Estimates, from a fitted model

# ML-estimated elastic constant C12 [gigapascals]; ML-estimated formation enthalpy [eV per atom]; ML-estimated volume per atom [Å³]; ML-estimated bulk modulus B [GPa]; ML-estimated highest Γ-point phonon frequency [cm^-1]
Na$_{0.6}$Co$_{0.9}$Ba$_{0.1}$O$_2$, 63 -1.5 11.88 76 719
Pb$_3$SrNb$_2$O$_9$, 49.7 -2.3 15.00 69 830
KCaF$_3$, 22.8 -3.7 16.75 50 376
AsAu, 55 0.03 20.8 63 223
Ni$_{0.8}$Ge$_{0.2}$, 164 -0.24 11.22 191 287
Al$_3$Sb, 43.7 -0.04 21.3 59 316
Ce0.8Zr0.2, 18.0 -0.07 31.2 28.5 161
PtMoCl$_6$, 7.5 -0.8 24.2 15.3 415
Sb$_{0.3}$Si$_{0.7}$, 39.2 0.05 22.9 62 456
CrNiPt, 150 -0.15 12.92 212 249
W$_2$MnSi$_2$, 164 -0.30 13.47 247 500
GeC (P6$_3$mc), 105 0.12 11.87 197 791
Y$_2$BiOF$_7$, 66 -3.6 13.49 94 561
Zr$_{0.2}$Ti$_{0.8}$, 83 -0.04 18.70 98 230
Rb$_2$BiAgCl$_6$, 20.9 -1.5 30.5 26.8 276
Tl$_6$MoP$_2$S$_{10}$, 16.4 -0.47 26.1 23.1 615
PbMg$_{0.08}$Nb$_{0.92}$O$_3$ (Pm$\bar{3}$m), 87 -2.3 13.58 114 746
Pt0.15Ge2.85Si, 49.5 -0.04 20.7 81 380
Ir$_{0.93}$Nb$_{0.07}$, 224 -0.11 14.36 340 216
KNb4Al3O15, 96 -3.0 13.21 111 1000
Dy$_2$ZnO$_4$, 99 -3.3 14.20 136 656
La6In5, 36.7 -0.57 31.4 49.4 139
HNSr, 24.1 -0.76 14.52 51 3263
S5Rh3 (P6122), 85 -0.53 15.49 150 433
LaCo$_{1.92}$Ni$_{0.08}$Ge$_2$, 53 -0.60 17.23 105 280
K6Re2SeCl18, 10.5 -1.5 27.4 14.7 375
BaCo$_2$O$_4$, 79 -1.9 13.60 98 727
B2Mo0.95Cl0.05, 129 -0.43 8.81 281 901
Ag$_{0.59}$Na$_{2.41}$YBr$_6$, 14.6 -1.8 30.2 17.7 221
Rb$_2$CCl$_6$, 7.6 -1.3 27.2 10.4 855
F$_2$, 3.57 -0.22 15.15 4.01 1108
Ca(BrO3)2, 19.3 -0.78 15.42 30.0 842